Estimates, from a fitted model

Columns: ML-estimated direct gap [eV]; ML-estimated bulk modulus [GPa]; ML-estimated Young's modulus [GPa]
InSeCl 3.10, 23.7, 31.6
Al2CuF8 4.52, 47.2, 99
TbMnF3 4.25, 92, 101
Na0.04BiAg0.96I4 1.83, 15.1, 19.0
Ba2LaFeS5 1.19, 52, 67
NaGaSe2 2.75, 30.9, 36.8
CsSnAs [P63mc] 0.68, 26.5, 35.8
SrDy0.8La0.2CuS3 2.57, 61, 83